Predictions of a model fitted to DFT for real and hypothetical materials (not first-principles results):

Formula	Symmetry	System	Method	Remark	Result
In in Cu at 500 K	-	-	ML-DFT-r2SCAN	-	Gibbs energy of GB segregation -0.56 eV
HfO2/SrV interface, with 7 O/nm² at the interface	-	-	ML-DFT-r2SCAN	a learned potential made the glass	W_sep (unrelaxed) 2.85 J/m²
BaRuSnP(001)	P4/nmm, #129	-	ML-r2SCAN+rVV10	-	E_vac − E_F 2.34 eV
Li3AlF8	C2	-	ML-DFT-HSE06	-	predicted electronic band gap 4.75 eV
LiSc3Te4	I4/mmm, #139	Li_Sc + Sc_Li antisite pair, charge: 0	ML-DFT-r2SCAN	-	energy cost of swapping two nearby atoms 0.15 eV
Hg-doped Ag at 450 K	-	-	ML-DFT-r2SCAN	-	Gibbs energy of GB segregation -0.15 eV
ScNi9Au2	P6/mmm	-	ML-DFT-r2SCAN	-	shear modulus G 72 GPa
amorphous Si79Ba16Ti5 oxide	-	-	ML-r2SCAN+rVV10	a learned potential made the glass	dens. 2.93 g/cm³
Ge	Im-3m	dilute Ga solute	ML-DFT-r2SCAN	-	solution energy relative to the elemental solute 0.26 eV
PtAg2S(010)	Cmcm, #63	-	ML-r2SCAN+rVV10	-	surface formation energy 0.87 J/m²
BaMg3ZnTe5	P213, #198	neutral Te vacancy, Te-rich conditions	ML-r2SCAN+D4	-	formation energy 3.08 eV
Co5TcNi3I	P6/mmm, #191	-	ML-DFT-r2SCAN	-	E_f 0.10 eV per atom
Hf2O3F2	P-1, #2	absolute temperature 300 K	ML-DFT-r2SCAN	-	lattice thermal conductivity κ_pure of isotopically pure material 6.2 W m-1 K-1
amorphous Se69Ge18Sb13	-	-	ML-r2SCAN+rVV10	a learned potential made the glass	formation energy per atom -0.16 eV per atom
K3(SeH)Se(010)	P21/c, #14	-	ML-r2SCAN+rVV10	-	surface formation energy 0.27 J/m²
Rh2PdSi3	R3m	-	ML-DFT-PBEsol	-	electron-phonon resistivity at 300 K 22.9 μΩ-cm